Estimated by a model fitted to DFT

[ML-estimated r²SCAN+rVV10] Ti (0001) (P63/mmc) grown on Co2MnSn (100) (Fm-3m): ideal work of separation (W_sep) = 5.33 J/m²
[ML-estimated r²SCAN+rVV10] YPt2 (110) (Fd-3m) grown on YScO3 (100) (Pnma) (remark: this method failed a lab check: work of separation): ideal work of separation (W_sep) = 1.85 J/m²
[ML-estimated r²SCAN+rVV10] Pnnm FeAs2(010) on I41/amd TiO2(101): ideal work of separation (W_sep) = 0.49 J/m²
[ML-estimated r²SCAN+rVV10] P-31c Ti3O(0001) on Fddd Ag2SO4(001) (remark: this method failed a lab check: work of separation): ideal work of separation (W_sep) = 3.24 J/m²